A fitted model's guesses for possibly hypothetical materials (not first-principles results)

Crystal; Functional; Remark; CN_avg
Mn₁₆Ge₁₃Te₇₁ glass (at.%); ML-r²SCAN+rVV10; a learned potential made the glass; 3.1
Ba₈₈As₆Sb₆ glass (at.%); ML-r²SCAN+rVV10; a learned potential made the glass; 9.5
Fe₇₅La₁₆Ni₉ glass (at.%); ML-r²SCAN; a learned potential made the glass; 12.0
Ge₄Te₇₂Se₂₄ glass (at.%); ML-r²SCAN+rVV10; a learned potential made the glass; 2.3
Hf₃₃Bi₁₉Sb₄₈ glass (at.%); ML-r²SCAN+rVV10; a learned potential made the glass; 7.2
Mo₁₄Ge₂₃Sb₇Se₅₆ glass (at.%); ML-r²SCAN+rVV10; a learned potential made the glass; 3.4
C₅₉H₄₁ glass (mass density 2.066 g cm⁻³); ML-r²SCAN+rVV10; "a learned potential made the glass; the potential biases the coordination"; 3.5
Ge₈Si₂Te₃₂S₅₈ glass (at.%); ML-r²SCAN+rVV10; a learned potential made the glass; 2.3
amorphous Si19N81 at 2.685 g/cm³; ML-r²SCAN+rVV10; "a learned potential made the glass; the potential biases the coordination"; 3.3
Co₇₆Ba₁₃Y₁₁ glass (at.%); ML-r²SCAN; a learned potential made the glass; 11.3
Ge₇Sb₄₆Se₄₇ glass (at.%); ML-r²SCAN+rVV10; a learned potential made the glass; 2.7
Sc₇₂H₂₈ glass (at.%, mass density 2.149 g cm⁻³); ML-r²SCAN+rVV10; "a learned potential made the glass; the potential biases the coordination"; 8.2
Ga₄₇Si₅₃ glass (at.%); ML-r²SCAN+rVV10; a learned potential made the glass; 5.8
amorphous Ge31Lu24Te45; ML-r²SCAN+rVV10; a learned potential made the glass; 4.4
Sn₂₂Ge₅Se₇₃ glass (at.%); ML-r²SCAN+rVV10; a learned potential made the glass; 2.8
Sr₂₄Ge₁₉Te₃₄Se₂₃ glass (at.%); ML-r²SCAN+rVV10; a learned potential made the glass; 3.8
Ni₅₉Fe₂₂Ga₆B₁₃ glass (at.%); ML-r²SCAN; a learned potential made the glass; 12.1
Li₆₁La₃₉ glass (at.%); ML-r²SCAN; a learned potential made the glass; 11.2
Ta₈₁Ga₃Se₁₆ glass (at.%); ML-r²SCAN+rVV10; a learned potential made the glass; 11.3
Co₃₄B₂₅C₇H₃₄ glass (at.%, mass density 1.964 g cm⁻³); ML-r²SCAN+rVV10; "a learned potential made the glass; the potential biases the coordination"; 6.5
Ni₅₀Fe₃₇P₁₃ glass (at.%); ML-r²SCAN; a learned potential made the glass; 12.3
Co₆₁Si₂₄H₁₅ glass (at.%, mass density 2.700 g cm⁻³); ML-r²SCAN+rVV10; "a learned potential made the glass; the potential biases the coordination"; 8.8
W₈₆Co₂B₁₂ glass (at.%); ML-r²SCAN; a learned potential made the glass; 12.4
amorphous Fe63Sr29Ba8; ML-r²SCAN; a learned potential made the glass; 10.8